Estimated by a model fitted to DFT

ML-predicted HSE06 gives a pair made of vanadium substituting for silicon and vanadium substituting for silicon in 4H-CSi in P6_3mc, No. 186 a binding energy ((vanadium_Si-vanadium_Si)^2- from vanadium_Si^- + vanadium_Si^-, energy released on pairing) of -0.22 eV.